Estimated by a model fitted to DFT

Formula, Theory, Remark, Result
B2 TiRe (110) grown on hexagonal BeO (11-20), estimated r²SCAN+rVV10, this method failed a lab check: work of separation, work of interfacial separation 1.33 J m-2
wurtz-stannite Cu2ZnSiS4 (010) grown on tetragonal AgYTe2 (100), estimated r²SCAN+rVV10, -, work of interfacial separation 0.26 J m-2
Td-WTe2 (001) grown on cubic TiPtGe (110), estimated r²SCAN+rVV10, this method failed a lab check: work of separation, work of interfacial separation 0.92 J m-2
hexagonal Zr5Al3C (10-10) grown on fcc Rh (100), estimated r²SCAN+rVV10, -, work of interfacial separation 5.51 J m-2
bcc Cr (110) grown on B2 TiTc (100), estimated r²SCAN+rVV10, -, work of interfacial separation 4.97 J m-2
tetragonal CuAu (001) grown on hexagonal CaAgP (10-10), estimated r²SCAN+rVV10, this method failed a lab check: work of separation, work of interfacial separation 2.58 J m-2
Im-3m Li(110) on P63/mmc ScTe(10-13), estimated r²SCAN+rVV10, -, work of interfacial separation 1.07 J m-2
tetragonal Ba2CaWO6 (001) grown on orthorhombic Rh2S3 (100), estimated r²SCAN+rVV10, -, work of interfacial separation 1.33 J m-2
C (111) (diamond structure) with a La (001) overlayer, estimated r²SCAN+rVV10, this method failed its lab check, work of separation (WoS) 1.73 J m-2
fcc Rh (100) grown on rhombohedral NiS (02-21), estimated r²SCAN+rVV10, -, work of interfacial separation 3.17 J m-2
L10 NbIr (100) grown on cubic InSb (110), estimated r²SCAN+rVV10, this method failed a lab check: work of separation, work of interfacial separation 2.55 J m-2
fcc Au (100) grown on tetragonal MnIr (112), estimated r²SCAN+rVV10, -, work of interfacial separation 3.25 J m-2
orthorhombic LaRh (001) grown on antiperovskite Ti3InN (100), estimated r²SCAN+rVV10, -, work of interfacial separation 2.61 J m-2
Hf-terminated HfB2 (0001) (aluminium diboride structure) with an Al (001) overlayer, estimated r²SCAN+rVV10, "this method has passed no lab check, and failed one on pairs that react", work of separation (WoS) 4.04 J m-2
bcc Cs (110) grown on hexagonal NbAu2 (11-20), estimated r²SCAN+rVV10, -, work of interfacial separation 1.21 J m-2
NaTl-type LiGa (111) grown on tetragonal Mn2Au (103), estimated r²SCAN+rVV10, -, work of interfacial separation 1.65 J m-2